Estimates for ideal, clean interfaces

Compound & Theory & Work of separation [J/m²] \\
\hline
Pbam Y4C5(010) on Fm-3m ZrN(100) & surrogate r2SCAN+rVV10 & 2.16 \\
C2/m TiO(20-1) on Pm-3m LaPb3(110) & surrogate r2SCAN+rVV10 & 1.34 \\